# A fitted model's guesses for possibly hypothetical materials (not simulated directly)

Within ML-r2SCAN meta-GGA, Fe3MgO12Pb4 in Im-3m is found to have a θ_CW of -304 K.